Machine-learning estimates, not calculations

We ran ML-estimated r2SCAN+rVV10 on the chalcopyrite MgGeP2(100)/cubic CdS(110) interface and found that its interfacial work of separation is 0.75 J m⁻². When the orthorhombic perovskite NaMgF3(101)/orthorhombic Ge2ON2(110) interface is calculated with ML-estimated r2SCAN+rVV10, the interfacial work of separation is 1.29 J m⁻². We ran ML-estimated r2SCAN+rVV10 on the H-phase Ti2AlN(0001)/orthorhombic SnS(100) interface (remark: this method failed a lab check: work of separation) and found that its interfacial work of separation is 3.06 J m⁻². We ran ML-estimated r2SCAN+rVV10 on Ni(111) on NiSi2(111) (fluorite structure) (remark: this method has passed no lab check, and failed one on pairs that react) and found that its interfacial work of separation is 3.99 J m⁻². When the trigonal SiTe2(01-11)/orthorhombic ZnAs(100) interface is calculated with ML-estimated r2SCAN+rVV10 (remark: this method failed a lab check: work of separation), the interfacial work of separation is 0.4 J m⁻². We ran ML-estimated r2SCAN+rVV10 on the cubic CoGa(110)/monoclinic Ga2Se3(010) interface (remark: this method failed a lab check: work of separation) and found that its interfacial work of separation is 1 J m⁻². When the cubic GaP(110)/orthorhombic BaSiN2(010) interface is calculated with ML-estimated r2SCAN+rVV10, the interfacial work of separation is 0.5 J m⁻². We ran ML-estimated r2SCAN+rVV10 on the tetragonal Pt2Si(101)/tetragonal K2PdCl4(001) interface (remark: this method failed a lab check: work of separation) and found that its interfacial work of separation is 0.41 J m⁻². When the cubic GaN(110)/hexagonal MoS2(0001) interface is calculated with ML-estimated r2SCAN+rVV10, the interfacial work of separation is 0.34 J m⁻². When the cubic ErSb(100)/rhombohedral KLaS2(10-14) interface is calculated with ML-estimated r2SCAN+rVV10 (remark: this method failed a lab check: work of separation), the interfacial work of separation is 0.97 J m⁻². We ran ML-estimated r2SCAN+rVV10 on the hexagonal WS2(0001)/cubic InP(110) interface and found that its interfacial work of separation is 0.25 J m⁻². We ran ML-estimated r2SCAN+rVV10 on the rhombohedral Bi2Te2Se(0001)/trigonal Tm2O2S(01-11) interface and found that its interfacial work of separation is 0.31 J m⁻².